Machine-learning estimates, not calculations

formula  functional  remark  work of separation [J/m²]
Pnma Cr3C2(101) on F-43m TiCoSb(110)  ML-r²SCAN+rVV10  this method failed a lab check: work of separation  3.32
YRh2(110) covered by NdZn(110)  ML-r²SCAN+rVV10  -  3.33
Ti3Se4(11-20) covered by Ti5Si3(10-11)  ML-r²SCAN+rVV10  -  2.05
Tl2PtCl6(111) covered by Ag3Sn(100)  ML-r²SCAN+rVV10  this method failed a lab check: work of separation  0.61
Ge(100) covered by Zr3Ge(100)  ML-r²SCAN+rVV10  this method failed a lab check: work of separation  3.14
Pm-3m TiRu(100) on P-3m1 Ti2O(01-11)  ML-r²SCAN+rVV10  -  4.32
NaRhO2(10-14) covered by Ti2C(100)  ML-r²SCAN+rVV10  this method failed a lab check: work of separation  4.13
YScO3(110) covered by Ti2InN(0001)  ML-r²SCAN+rVV10  this method failed a lab check: work of separation  2.16
A15 W(110) covered by ZrB12(110)  ML-r²SCAN+rVV10  -  5.41
Ti3O(10-10) covered by TiGe2(111)  ML-r²SCAN+rVV10  -  3.25
Cu6Sn5(110) covered by Ni3P(101)  ML-r²SCAN+rVV10  -  2.55
P63/mmc Be(10-10) on P6/mmm ZrB2(0001)  ML-r²SCAN+rVV10  -  4.08